Formula, Space group, Case, Method, Remark, Result
LiAlO2, "Fd-3m, no. 227", -, ML-r²SCANh, -, formation energy -2.97 eV per atom
"In0.5625Ga0.4375As0.5P0.5/InAlAs (In fraction 0.4375), pseudomorphic on GaAs(001)", -, -, ML-HSE06+SOC, this method failed a lab check, hole barrier from the first layer into the second 0.06 eV
PrFeSi2, "Cmcm, no. 63", -, ML-DFT (r2SCAN), -, resistivity at 300 K 64 μΩ cm
C7H7MgO4, P21/c, H vacancy, ML-r²SCAN+rVV10 with HSE06 band edges, further charges may be stable, transition level above valence band (0/-1) 3.13 eV
tantalum(110)/gallium(II) sulfide monolayer junction, -, -, ML-r²SCAN+rVV10, -, unrelaxed work of separation 4.96 J/m²
(021) Ca3Hf2Bi6Pd surface, "C2/m, no. 12", -, ML-DFT (r2SCAN), -, surface energy 0.53 J/m²
amorphous W53Zr47 oxide, -, -, ML-r²SCAN with HSE06's shift, a learned potential made the glass; this method failed a lab check, predicted Tauc gap 4.18 eV
Ca10(PO4)6Se, "P-3, no. 147", -, ML-DFT (r2SCAN), without LO-TO splitting, highest zone-center phonon frequency 1137 cm⁻¹
Rh7Cr, "Im-3m, no. 229", -, ML-DFT (PBEsol), -, resistivity at 300 K 8.4 μΩ cm
YSc3Te6, "P21/m, no. 11", v(Te) center, ML-r²SCAN with HSE06 band edges, further charges may be stable, transition level above valence band (+1/0) 0.49 eV
glassy Al43Si13B44, -, -, ML-DFT (r2SCAN), a learned potential made the glass, density 3.53 g/cm³
Sn5Se7, "C2/m, no. 12", -, ML-hybrid DFT (HSE06), -, predicted band gap 0.00 eV